Machine-learning estimates, not calculations

With ML-r²SCAN+rVV10, we obtain for hexagonal magnesium diboride (10-11) on top of hexagonal tantalum diboride (0001) a work of separation of 4.14 J/m².
With ML-r²SCAN+rVV10, we obtain for hexagonal vanadium aluminum carbide (0001) on top of hexagonal Nb5N6(10-10) a work of separation of 4.35 J/m².
Calculations on cubic dititanium carbide (111) on top of α-GaGeTe(0001) with ML-r²SCAN+rVV10 (remark: this method failed a lab check: work of separation) yield a work of separation of 2.09 J/m².
With ML-r²SCAN+rVV10, we obtain for hexagonal Hf3Al3C5(0001) on top of cubic barium oxide (100) (remark: this method failed a lab check: work of separation) a work of separation of 1.18 J/m².
Calculations on cubic germanium(110) on top of perovskite yttrium scandate (001) with ML-r²SCAN+rVV10 yield a work of separation of 1.54 J/m².
With ML-r²SCAN+rVV10, we obtain for P-3m1 Ta2C(01-11) on Pm-3m ScPd3(110) a work of separation of 3.8 J/m².
Calculations on Pmn21 AgCu2PS4(010) on P-3m1 MgCl2(0001) with ML-r²SCAN+rVV10 yield a work of separation of 0.23 J/m².
With ML-r²SCAN+rVV10, we obtain for hexagonal lanthanum(0001) on top of WC-type molybdenum phosphide (10-11) a work of separation of 3.12 J/m².
With ML-r²SCAN+rVV10, we obtain for tetragonal ditantalum silicide (211) on top of trigonal titanium ditelluride (0001) a work of separation of 1.27 J/m².
With ML-r²SCAN+rVV10, we obtain for C15 PrMg2(110) on top of cubic cobalt disilicide (110) a work of separation of 2.95 J/m².
Calculations on Pnma Sr3SiO(100) on Fm-3m CaO(100) with ML-r²SCAN+rVV10 yield a work of separation of 0.43 J/m².
With ML-r²SCAN+rVV10, we obtain for L21 Co2FeAl(110) on top of antiperovskite Ti3InN(110) a work of separation of 4.54 J/m².
Calculations on a beryllium(0001)/lithium fluoride (110) (rock salt structure) stack with ML-r²SCAN+rVV10 (remark: this method failed a lab check: a work of adhesion's change between two substrates) yield a work of separation of 0.55 J/m².
With ML-r²SCAN+rVV10, we obtain for fcc copper(110) on top of hexagonal tantalum disilicide (10-10) a work of separation of 3.34 J/m².
With ML-r²SCAN+rVV10, we obtain for silica(101) [P41212] on top of rhombohedral nickel titanate (0001) a work of separation of 1.31 J/m².
With ML-r²SCAN+rVV10, we obtain for hexagonal Ti2InN(10-10) on top of orthorhombic potassium aurate (001) (remark: this method failed a lab check: work of separation) a work of separation of 0.25 J/m².
Calculations on orthorhombic Te2SO7(010) on top of tetragonal mercuric iodide (001) with ML-r²SCAN+rVV10 yield a work of separation of 0.1 J/m².
With ML-r²SCAN+rVV10, we obtain for hexagonal vanadium phosphide (10-10) on top of titanium disilicide (001) [Cmcm] a work of separation of 2.21 J/m².
With ML-r²SCAN+rVV10, we obtain for α-Ti3SiC2(0001) on top of 6H silicon carbide (0001)A (remark: this method failed a lab check: work of separation) a work of separation of 5.2 J/m².
Calculations on orthorhombic tantalum(V) nitride (001) on top of orthorhombic AlGaN2(010) [wurtzite (10-10)] with ML-r²SCAN+rVV10 yield a work of separation of 1.82 J/m².
Calculations on hexagonal LaGa2(10-12) on top of tetragonal CoPt(001) with ML-r²SCAN+rVV10 yield a work of separation of 3.21 J/m².
With ML-r²SCAN+rVV10, we obtain for an yttrium(0001)/vanadium monoboride (101) (CrB structure) stack (remark: this method has passed no lab check, and failed one on pairs that react) a work of separation of 3.18 J/m².
Calculations on a strontium(111)/dimolybdenum carbide (101) (ζ-Fe2N structure) stack with ML-r²SCAN+rVV10 (remark: this method has passed no lab check, and failed one on pairs that react) yield a work of separation of 2.16 J/m².
Calculations on R-3m RbLuSe2(0001) on Fm-3m Rb2PtCl6(111) with ML-r²SCAN+rVV10 yield a work of separation of 0.41 J/m².
Calculations on P42/mmc PtS(112) on R-3m RbTbSe2(11-20) with ML-r²SCAN+rVV10 yield a work of separation of 0.97 J/m².
With ML-r²SCAN+rVV10, we obtain for La(111) on NaF(001) (rock salt structure) (remark: this method failed a lab check: a work of adhesion's change between two substrates) a work of separation of 0.5 J/m².
Calculations on orthorhombic zirconium monosilicide (111) on top of monoclinic Pd5B2(100) with ML-r²SCAN+rVV10 yield a work of separation of 3.36 J/m².
Calculations on a cadmium(0001)/carbon(001) (diamond structure) stack with ML-r²SCAN+rVV10 (remark: this method failed its lab check) yield a work of separation of 1.28 J/m².
With ML-r²SCAN+rVV10, we obtain for I41/amd Sn(110) on P4mm PbTiO3(210) (remark: this method failed a lab check: work of separation) a work of separation of 0.87 J/m².
Calculations on C15 YPt2(100) on top of cubic copper tantalum selenide (110) with ML-r²SCAN+rVV10 (remark: this method failed a lab check: work of separation) yield a work of separation of 1.72 J/m².
With ML-r²SCAN+rVV10, we obtain for hexagonal magnesium(10-10) on top of tetragonal mercuric iodide (001) (remark: this method failed a lab check: work of separation) a work of separation of 0.98 J/m².
Calculations on I4/m Ti4O5(101) on P-43m Cu3TaTe4(110) with ML-r²SCAN+rVV10 (remark: this method failed a lab check: work of separation) yield a work of separation of 1.61 J/m².